{"formula": "Ba2CuGaS4", "sg": "P2_1/m, no. 11", "case": "copper–gallium anti-site defect pair, charge: 0", "xc": "ML-r2SCAN+rVV10", "formation energy of a close antisite pair [eV]": 1.23}